Estimates for ideal, clean interfaces

- trigonal TiTe2(0001) on a cubic YH2(111) substrate: estimated r2SCAN+rVV10 ideal work of separation (W_sep) 1.49 J m⁻²
- tetragonal PtS(110) on a tetragonal ScVO4(110) substrate: estimated r2SCAN+rVV10 ideal work of separation (W_sep) 0.65 J m⁻²
- hexagonal Zr5Si3(10-10) on a hexagonal La(0001) substrate: estimated r2SCAN+rVV10 ideal work of separation (W_sep) 2.54 J m⁻²
- hexagonal TiB2(0001) on a cubic Cs2TeBr6(111) substrate: estimated r2SCAN+rVV10 (remark: this method failed a lab check: work of separation) ideal work of separation (W_sep) 2.11 J m⁻²
- tetragonal NbAs(101) on a L21 Co2FeAl(111) substrate: estimated r2SCAN+rVV10 ideal work of separation (W_sep) 3.63 J m⁻²
- CsCl-type YbIn(110) on an orthorhombic SiSe2(110) substrate: estimated r2SCAN+rVV10 (remark: this method failed a lab check: work of separation) ideal work of separation (W_sep) 0.67 J m⁻²
- bcc Cs(110) on a cubic ThN(100) substrate: estimated r2SCAN+rVV10 ideal work of separation (W_sep) 0.33 J m⁻²
- I4/mmm WSi2(001) on R-3m CuInO2(01-12): estimated r2SCAN+rVV10 (remark: this method failed a lab check: work of separation) ideal work of separation (W_sep) 2.19 J m⁻²
- C15 HfMo2(110) on a rhombohedral LaCuO3(10-14) substrate: estimated r2SCAN+rVV10 ideal work of separation (W_sep) 5.92 J m⁻²
- W2C(101) covered by NiAl(110): estimated r2SCAN+rVV10 (remark: this method has passed no lab check, and failed one on pairs that react) separation work 3.16 J m⁻²
- tetragonal TaO2(100) on a bcc Li(100) substrate: estimated r2SCAN+rVV10 ideal work of separation (W_sep) 1.21 J m⁻²
- tetragonal Sn(110) on a rhombohedral KErTe2(10-11) substrate: estimated r2SCAN+rVV10 (remark: this method failed a lab check: work of separation) ideal work of separation (W_sep) 0.44 J m⁻²
- cubic Si(110) on a trigonal SrMg2As2(0001) substrate: estimated r2SCAN+rVV10 ideal work of separation (W_sep) 1.07 J m⁻²
- monoclinic BiSe2(100) on a half-Heusler TaRuSb(110) substrate: estimated r2SCAN+rVV10 ideal work of separation (W_sep) 2.59 J m⁻²
- bcc Na(110) on a hexagonal AuSn(10-11) substrate: estimated r2SCAN+rVV10 ideal work of separation (W_sep) 1.47 J m⁻²
- δ-Ni2Si(101) on a CsCl-type NdCd(111) substrate: estimated r2SCAN+rVV10 ideal work of separation (W_sep) 2.9 J m⁻²
- tetragonal Nb5Se4(110) on a cubic ScN(100) substrate: estimated r2SCAN+rVV10 (remark: this method failed a lab check: work of separation) ideal work of separation (W_sep) 0.99 J m⁻²
- Fm-3m NiO(100) on Pnnm CaCl2(010): estimated r2SCAN+rVV10 ideal work of separation (W_sep) 0.37 J m⁻²
- Fd-3m LuRh2(110) on Pa-3 MgSe2(110): estimated r2SCAN+rVV10 (remark: this method failed a lab check: work of separation) ideal work of separation (W_sep) 2.67 J m⁻²
- fcc Ac(111) on a trigonal ZrS2(0001) substrate: estimated r2SCAN+rVV10 (remark: this method failed a lab check: work of separation) ideal work of separation (W_sep) 1.78 J m⁻²
- monoclinic TaTe2(20-1) on a cubic SnTe(110) substrate: estimated r2SCAN+rVV10 (remark: this method failed a lab check: work of separation) ideal work of separation (W_sep) 0.38 J m⁻²
- Pm-3m LiTl(111) on F-43m GaSb(110): estimated r2SCAN+rVV10 (remark: this method failed a lab check: work of separation) ideal work of separation (W_sep) 1.05 J m⁻²
- RuAl(110) on CaO(110) (rock salt structure): estimated r2SCAN+rVV10 (remark: this method failed a lab check: a work of adhesion's change between two substrates) separation work 1.62 J m⁻²
- orthorhombic ScAlN2(110) [wurtzite (10-10)] on a cubic SrTiO3(110) substrate: estimated r2SCAN+rVV10 ideal work of separation (W_sep) 1.55 J m⁻²